A fitted model's guesses for materials that may not exist (not simulated directly)

Crystal & Functional & Shortest interatomic distance across the interface [Å] \\
\hline
TmTl(111) with a NbBO4(110) overlayer & ML-r2SCAN+rVV10 & 2.08 \\
PdS(101) with an YZn(100) overlayer & ML-r2SCAN+rVV10 & 2.49 \\
Fm-3m Na2Te(110) on Fm-3m NaCl(100) & ML-r2SCAN+rVV10 & 2.89 \\
SiS2(010) with a BeTe(110) overlayer, coincidence cell 3 & ML-r2SCAN+rVV10 & 3.71 \\